Estimates from a network trained on simulations for known or invented materials.

Within ML-HSE06, Fr2K6Ba3Sn3F28 [P2/m] is found to have an estimated minimum direct band gap with spin-orbit coupling of 6.24 eV. PbN2Br2 [#12] was studied in ML-r²SCAN with spin–orbit coupling, where its spin splitting of the valence band equals 0.00 meV.